Approximate values: calculated results with some random noise added.

For a Σ19(331) boundary in rhodium with fluorine replacing the host atom at the spacious site, we find the approximate r²SCAN (Ansatz, on a learned potential's structure, mesh ang: 45) grain boundary segregation energy per defect to be -2.6 eV.
At the approximate r²SCAN (VASP, on a learned potential's structure, cutoff ev: 450, mesh ang: 32, semicore: True) level, the grain boundary segregation energy per defect for a (10-12) grain boundary in ruthenium with interstitial oxygen at both site 1 and site 2 is about -1.79 eV.
The value we adopt for the approximate r2SCAN meta-GGA grain boundary segregation energy per defect of a Σ11(113) grain boundary in Ir with O in hole 3 is about -1.3 eV.
Here the grain boundary segregation energy per defect for a Σ3(111) boundary in iridium containing an interstitial nitrogen impurity at site 2 is given by approximate LDA (VASP, on a learned potential's structure, mesh ang: 32) as -1.78 eV.
For the O-doped Rh Σ11(113) GB (interstitial site 1), the approximate r²SCAN (VASP, on a learned potential's structure, coarse mesh) grain boundary segregation energy per defect is -1.11 eV.
If you need the grain boundary segregation energy per defect for the Cl-doped Ir Σ9(221) grain boundary (Cl replacing Ir at the open site and at the tight site), approximate r²SCAN (VASP, on a learned potential's structure, mesh ang: 32) gives about -2.78 eV.
The predicted grain boundary segregation energy per defect for the (100) twist grain boundary (Σ5) of cobalt decorated with B on the tightest substitutional site, N on the most spacious one and F in interstitial position 3, using approximate r2SCAN meta-GGA, is about -1.25 eV.
Estimated grain boundary segregation energy per defect for a Σ3(112) W grain boundary co-doped with H at interstitial position 1 and Si on the large-volume W site (3-fold cell) (approximate r²SCAN (Ansatz, on a learned potential's structure, mesh ang: 24)): about -0.26 eV.
